# Learned estimates of DFT results for materials that may not exist

Calculations on a (101̄4) slab of AuK₅Sb₂ [R3̄m, No. 166] (from the bulk band edges) with ML-HSE06 hybrid DFT yield an electron affinity of 1.16 eV.
With ML-r2SCAN meta-GGA, we obtain for the (0001) surface of MgBPO5 [P3121] (from the bulk band edges) an electron affinity of 1.42 eV.
Calculations on the (112) surface of ZnHfAs2 [I-42d] (from the bulk band edges) with ML-r2SCAN meta-GGA yield an electron affinity of 3.67 eV.
Calculations on the (11-20) surface of RbBa3BiO6 [R-3c] (from the bulk band edges) with ML-r2SCAN meta-GGA yield an electron affinity of 1.34 eV.